Formula, Symmetry, Functional, Compression modulus [GPa]
Mg3Fe5Mo3O20, P-1, ML-r²SCAN+U, 88